ZnScAlS4 (Imma), Mg on S's site; ML-hybrid DFT (HSE06) (remark: further charges may be stable); transition level above valence band (0/-1): 2.31 eV
InAlO3 (R-3), O vacancy; ML-hybrid DFT (HSE06) (remark: further charges may be stable); transition level above valence band (0/-1): 4.67 eV
tetragonal KScTe2 (I41/amd, tetragonal), Y dopant on a K site; ML-r2SCAN+rVV10 with HSE06 band edges (remark: further charges may be stable); transition level above valence band (0/-1): 1.56 eV
cubic ZnS (F-43m, cubic), N dopant on a S site; ML-hybrid DFT (HSE06) (remark: further charges may be stable); transition level above valence band (0/-1): 0.36 eV
monoclinic HfO2 (P21/c, monoclinic), Sc dopant on a Hf site; ML-r2SCAN with HSE06 band edges (remark: further charges may be stable); transition level above valence band (0/-1): 0.75 eV
orthorhombic Ca5GeSb2 (Pnma, orthorhombic), Ca vacancy; ML-r2SCAN+rVV10 with HSE06 band edges (remark: further charges may be stable); transition level above valence band (0/-1): 0.01 eV
KTeBr (Pnnm), Dy on K's site; ML-hybrid DFT (HSE06) (remark: further charges may be stable; 4f levels left out); transition level above valence band (0/-1): 1.91 eV
ZnAl2Te4 (I-4), Li on Zn's site; ML-hybrid DFT (HSE06) (remark: further charges may be stable); transition level above valence band (0/-1): 0.12 eV
orthorhombic Ca5Sn2Sb6 (Pbam, orthorhombic), Sn interstitial; ML-r2SCAN+rVV10 with HSE06 band edges (remark: further charges may be stable); transition level above valence band (0/-1): 0.28 eV
tetragonal CuIn3P2Te2 (P-4m2, tetragonal), Cu vacancy; ML-hybrid DFT (HSE06) (remark: further charges may be stable); transition level above valence band (0/-1): 0.04 eV
monoclinic K2ZnSiO4 (Pc, monoclinic), K vacancy; ML-DD-RSH-CAM (remark: further charges may be stable); transition level above valence band (0/-1): 2.33 eV
orthorhombic SnTe (Pnma, orthorhombic), Dy dopant on a Sn site; ML-DD-RSH-CAM (remark: further charges may be stable; 4f levels left out); transition level above valence band (0/-1): 0.60 eV
Ba2NpSe4 (Pbam), Cl on Se's site; ML-r2SCAN+rVV10 with HSE06 band edges (remark: further charges may be stable); transition level above valence band (0/-1): 2.05 eV
Ge5Si11 (Cm), Cr on Ge's site; ML-r2SCAN with HSE06 band edges (remark: further charges may be stable); transition level above valence band (0/-1): 0.75 eV
MgSiN2 (I-42d), Si on N's site; ML-DD-RSH-CAM (remark: further charges may be stable); transition level above valence band (0/-1): 3.74 eV
hexagonal Si2Te3 (P6122, hexagonal), Te vacancy; ML-r2SCAN+rVV10 with HSE06 band edges (remark: further charges may be stable); transition level above valence band (0/-1): 1.74 eV